Learned estimates of DFT results for materials that may not exist (not first-principles results):

With ML-HSE06 + SOC, we obtain for InAs/In0.625Ga0.375As0.75Sb0.25 on GaSb(001) (remark: this method failed a lab check) a hole barrier from the first layer into the second of -0.25 eV.

With ML-DFT (r2SCAN), we obtain for FeB4 on AlN(0001) an interface energy of 2.30 J/m².